## SrCu2O3 (Cmmm), at 300 K
ML-DFT (r2SCAN) results
tunnelling contribution as a percentage of thermal conductivity: 4.0

## Cd1 Cl6 Rb1 Sc1 (#4), at a temperature of 300 K
ML-r2SCAN+rVV10 results
tunnelling contribution as a percentage of thermal conductivity: 34.5

## F3 N1 Sr3 (#11), at a temperature of 300 K
ML-DFT (r2SCAN) results
tunnelling contribution as a percentage of thermal conductivity: 11.7

## Ga3 S7 (#7), at a temperature of 300 K
ML-r2SCAN+rVV10 results
tunnelling contribution as a percentage of thermal conductivity: 6.1

## Al2 Ba2 Te5 (#166), at a temperature of 300 K
ML-r2SCAN+rVV10 results
tunnelling contribution as a percentage of thermal conductivity: 14.6

## Hf1 O4 Sr2 (#61), at a temperature of 300 K
ML-DFT (r2SCAN) results
tunnelling contribution as a percentage of thermal conductivity: 15.9

## ZnCd2Si3N6 (I4/m), at 300 K
ML-DFT (r2SCAN) results
tunnelling contribution as a percentage of thermal conductivity: 3.5

## Ca3 Mg1 O6 Ti1 (#167), at a temperature of 300 K
ML-r2SCAN+U results
tunnelling contribution as a percentage of thermal conductivity: 20.1